Values estimated by a neural network (not simulated directly).

ML-DFT (r2SCAN) run on amorphous SiO2/HfO2 interface modified by an oxide layer of 75 at.% Y and 25 at.% Te on a cation basis (remark: a learned potential made the glass; this method failed a lab check; the HfO2 is largely crystalline) finished: threshold voltage shift ΔV_th = -0.43 V
ML-DFT (r2SCAN) run on fcc Au, single copper impurity atom finished: solution enthalpy referenced to the pure solute element = 0.0 eV
ML-HSE06 with spin-orbit coupling where it matters run on MgRb2Te2 in Ibam, carriers: both finished: electron effective mass m* = 0.25 m_e
ML-DFT (r2SCAN) run on CaBeP4O12 in C2/c (remark: without LO-TO splitting) finished: maximum zone-center phonon frequency (no LO-TO splitting) = 1353 cm^-1
ML-r²SCAN+rVV10 run on tetragonal Sr3SiO5(100) covered by trigonal SiTe2(0001), lattice match 2 (remark: this method failed a lab check) finished: ideal work of separation (W_sep) = 0.4 J m⁻²
ML-DFT (r2SCAN) run on SrAg2GeSe4 in I222 finished: predicted bandgap = 0.2 eV
ML-r²SCAN with HSE06 band edges run on TiO2 in P2_1/c, silicon substitutional on titanium (Si_Ti) (remark: further charges may be stable) finished: transition level ε(0/+) measured from the VBM = 0.6 eV
ML-r²SCAN+rVV10 run on HgFrSiSe3 in C2/m, neutral selenium vacancy (V_Se), at the Se-rich extreme finished: defect formation enthalpy ΔH_f = 1.5 eV
ML-r²SCAN+rVV10 run on AgBiSnSe3 in P3m1, (0001) surface finished: E_surf = 0.4 J m⁻²
ML-hybrid DFT (HSE06) run on RuP3 in P-1, bismuth substitutional on phosphorus (Bi_P) (remark: further charges may be stable) finished: transition level ε(−/0) measured from the VBM = 1.6 eV
ML-r²SCAN+rVV10 run on a-TiO2-B2O3 (molar ratio 75.8:24.2) (remark: a learned potential made the glass) finished: gravimetric density = 3.2 g/cm3
ML-DFT (r2SCAN) run on BeI2 in Pna2_1 finished: shear modulus μ = 8 GPa
ML-r²SCAN+rVV10 with HSE06 band edges run on γ-Sr2GeSe4(010) contacted by hexagonal Mg(0001), lattice match 3 (remark: this method failed a lab check) finished: Φ_Bn = 0.6 eV
ML-HSE06 on a learned potential's paths run on Ni5Rh2O8 in Immm, O migration by the vacancy mechanism, charge: 1, path: the easiest finished: migration barrier = 1.6 eV
ML-r²SCAN+rVV10 with HSE06 band edges run on GaIn2Sc3Te9 in P2/c, chlorine substitutional on tellurium (Cl_Te), growth conditions giving the lowest defect formation energy (remark: further charges may be stable) finished: energy of defect formation with the Fermi level at the gap centre = 0.6 eV
ML-DFT (r2SCAN) run on LaPdP in P4/nmm, (001) surface finished: E_vac − E_F = 2.1 eV